Estimates, from a fitted model

# ML-estimated shear modulus G [GPa]
La2Te3O9: 28
CoTi(OH)6: 34
RbCdI3: 7.0
NiCd3Se4O12: 23
Ba2MgSO6: 57
ZnC12Cl2N4: 8.0
GeMo2Ti: 110
Ce3Si9B36C: 130